Surrogate-model predictions

Within surrogate r²SCAN+rVV10, the ZrTe(10-11)/Ta5Si3(101) interface is found to have a separation work of 3.43 J m⁻².